Learned estimates of DFT results:

With ML-r²SCAN+U, we obtain for BaBi₂Mn₂Te₇ (space group I4/mmm, No. 139) an unscreened free-carrier plasma energy ħω_p of 2.9 eV.

Calculations on VCoMn (space group Cmcm, No. 63) with ML-DFT-r2SCAN yield an unscreened free-carrier plasma energy ħω_p of 3.8 eV.

Calculations on Mg₃Ni₂In₂ (space group R3̄m, No. 166) with ML-DFT-r2SCAN yield an unscreened free-carrier plasma energy ħω_p of 5.7 eV.

With ML-DFT-r2SCAN, we obtain for Ca₂Pt₆Te (space group C2/m, No. 12) an unscreened free-carrier plasma energy ħω_p of 3.5 eV.

Calculations on GaTi2V2S8 (space group Imm2) with ML-DFT-r2SCAN yield an unscreened free-carrier plasma energy ħω_p of 0.9 eV.

With ML-DFT-r2SCAN, we obtain for SrPtSn2 (space group P21/m) an unscreened free-carrier plasma energy ħω_p of 4.5 eV.

Calculations on MgBe₃Fe₃Ge₄ (space group I4/mmm, No. 139) with ML-DFT-r2SCAN yield an unscreened free-carrier plasma energy ħω_p of 2.4 eV.

Calculations on Ca4MgZn (space group Fmm2) with ML-DFT-r2SCAN yield an unscreened free-carrier plasma energy ħω_p of 4.0 eV.

With ML-DFT-r2SCAN, we obtain for Pt₂O (space group Fddd, No. 70) an unscreened free-carrier plasma energy ħω_p of 3.0 eV.

Calculations on La2Ni3InGe4 (space group P-4m2) with ML-DFT-r2SCAN yield an unscreened free-carrier plasma energy ħω_p of 4.1 eV.

Calculations on NiCu2Ag (space group R-3m) with ML-DFT-r2SCAN yield an unscreened free-carrier plasma energy ħω_p of 6.3 eV.

Calculations on MgFeV (space group Imma, No. 74) with ML-DFT-r2SCAN yield an unscreened free-carrier plasma energy ħω_p of 3.4 eV.